Machine-learning estimates, not calculations

## body-centered cubic Na(110) on a cubic CsBr(110) substrate
estimated r2SCAN+rVV10 results
remark: this method failed a lab check: work of separation
interfacial work of separation: 0.2 J/m^2

## zircon-type ThSiO4(110) on an orthorhombic Sr2Si(100) substrate
estimated r2SCAN+rVV10 results
interfacial work of separation: 0.91 J/m^2